Machine-learning estimates, not calculations

Task: estimate the ML-estimated hybrid DFT (HSE06) result for P replacing Al neighboring B replacing Al in aluminum arsenide (remark: shallow levels aren't counted).
Answer: (1+/2+) charge transition level above the VBM 1.05 eV